1. Ag2TeI4 (P-3m1): ML-r2SCAN+rVV10 effective hole mass 1.41 m₀
2. ReGa<sub>2</sub>Ge (No. 136): ML-DFT-r2SCAN E<sub>f</sub> -0.03 eV atom⁻¹
3. TaPtZn(130) slab (No. 63): ML-DFT-r2SCAN CO adsorption energy (r2SCAN) -1.94 eV
4. rhombohedral Zr<sub>3</sub>O(0001) on top of cubic gallium phosphide (111)B: ML-r2SCAN+rVV10 (remark: this method failed a lab check) interfacial work of separation 3.65 J/m^2
5. KNbO3/Sr0.5Pb0.5TiO3 on NdScO3(001): an ML model of a dielectric-dependent hybrid with spin–orbit coupling (remark: this method failed a lab check) band offset VBM(KNbO<sub>3</sub>) − VBM(Sr<sub>0.5</sub>Pb<sub>0.5</sub>TiO<sub>3</sub>) -0.76 eV
6. FePC (No. 14): ML-DFT-HSE06 predicted band-gap energy 0.14 eV
7. Ge–Te–Se glass (14 at.% Ge, 28 at.% Te and 58 at.% Se): ML-DFT-r2SCAN (remark: a learned potential made the glass) dielectric constant κ (static) 14.4
8. Bi(HSeO3)(SeO3) (Cc), F on O's site, in the growth that favours it most: ML-r2SCAN+rVV10 with HSE06 band edges (remark: further charges may be stable) E<sub>form</sub> (E<sub>F</sub> at midgap) 0.96 eV
9. ReO3-type scandium fluoride (110) on a cubic calcium sulfide (100) substrate: ML-r2SCAN+rVV10 with HSE06 band edges band offset VBM(ScF<sub>3</sub>) − VBM(CaS) -5.08 eV
10. cobalt(0001) on MnP-structured nickel monosilicide (210): ML-r2SCAN+rVV10 (remark: this method failed a lab check) interfacial work of separation 3.59 J/m^2
11. La<sub>3</sub>O<sub>4</sub>(031) slab (No. 62): ML-r2SCAN+U IP 2.76 eV
12. monoclinic niobium diarsenide (10-1) contact to orthorhombic lanthanum gallate (100): ML-r2SCAN+rVV10 with HSE06 band edges (remark: this method failed a lab check) n-type barrier height 2.02 eV
13. rhodium(001) on rock salt-structured niobium carbide (001): ML-r2SCAN+rVV10 (remark: this method failed a lab check) interfacial work of separation 3.90 J/m^2
14. fcc copper(100) on top of orthorhombic FeAl<sub>6</sub>(111): ML-r2SCAN+rVV10 (remark: this method failed a lab check) interfacial work of separation 2.98 J/m^2
15. Ga<sub>0.4</sub>Zn<sub>0.31</sub>In<sub>0.19</sub>W<sub>0.1</sub>O<sub>x</sub> glass: ML-r2SCAN+rVV10 (remark: a learned potential made the glass) per-atom formation energy -1.89 eV atom⁻¹
16. Sn (I41/amd), dilute Pt solute: ML-DFT-r2SCAN enthalpy of solution from the pure element -0.53 eV